Estimated by a model fitted to DFT

Q: What does ML-predicted r2SCAN+rVV10 give for Mo$_3$B$_2$ (110)/ZnSb (010) (remark: this method failed a lab check: work of separation)?
A: The work of separation is 2.69 J/m2.

Task: estimate the ML-predicted r2SCAN+rVV10 result for Ti$_2$GaN (10$\bar{1}$0)/BaS (100) (remark: this method failed a lab check: work of separation).
Answer: work of separation 0.77 J/m2

Task: estimate the ML-predicted r2SCAN+rVV10 result for Pnma Pd3B(110) on P42/mnm MoO2(001).
Answer: work of separation 1.92 J/m2

Q: What does ML-predicted r2SCAN+rVV10 give for Mo (110)/MgSiAs$_2$ (001) (remark: this method failed a lab check: work of separation)?
A: The work of separation is 3.12 J/m2.

Q: What does ML-predicted r2SCAN+rVV10 give for the interface between CoAl (110) and YSi (010) (remark: this method has passed no lab check, and failed one on pairs that react)?
A: The work of separation is 2.46 J/m2.

Task: estimate the ML-predicted r2SCAN+rVV10 result for Zr (0001)/CrB$_4$ (100).
Answer: work of separation 5.66 J/m2

Q: What does ML-predicted r2SCAN+rVV10 give for Fd-3m CoCr2O4(100) on Fm-3m PbSe(110)?
A: The work of separation is 1.1 J/m2.

Task: estimate the ML-predicted r2SCAN+rVV10 result for LuMg (100)/ZrB$_2$ (11$\bar{2}$0).
Answer: work of separation 3.86 J/m2

Task: estimate the ML-predicted r2SCAN+rVV10 result for I4/mmm Y2BiO2(001) on Pm-3m FeRh(100).
Answer: work of separation 2.75 J/m2

Q: What does ML-predicted r2SCAN+rVV10 give for hexagonal Co (10$\bar{1}$0)/BaSe (100) (remark: this method failed a lab check: work of separation)?
A: The work of separation is 0.95 J/m2.

Q: What does ML-predicted r2SCAN+rVV10 give for P-3m1 SiTe2(10-10) on Pm-3m CsPbF3(110) (remark: this method failed a lab check: work of separation)?
A: The work of separation is 0.18 J/m2.

Q: What does ML-predicted r2SCAN+rVV10 give for Fm-3m NbN(100) on R-3m AgScO2(0001) (remark: this method failed a lab check: work of separation)?
A: The work of separation is 1.35 J/m2.

Q: What does ML-predicted r2SCAN+rVV10 give for Fm-3m Pd(110) on Pnma LaGaO3(100) (remark: this method failed a lab check: work of separation)?
A: The work of separation is 1.6 J/m2.

Task: estimate the ML-predicted r2SCAN+rVV10 result for Cu (100)/Pt$_2$Ge (10$\bar{1}$0).
Answer: work of separation 3.26 J/m2

Q: What does ML-predicted r2SCAN+rVV10 give for CuS (0001)/SnO$_2$ (110) (remark: this method failed a lab check: work of separation)?
A: The work of separation is 1.04 J/m2.

Task: estimate the ML-predicted r2SCAN+rVV10 result for HfN (100)/CaSc$_2$O$_4$ (001) (remark: this method failed a lab check: work of separation).
Answer: work of separation 2.01 J/m2